compound  space group  functional  bulk modulus B [GPa]
calcium orthosilicate  #139  ML-r2SCAN+rVV10  178
Ca2Au7Zn  P-4m2  ML-r²SCAN  88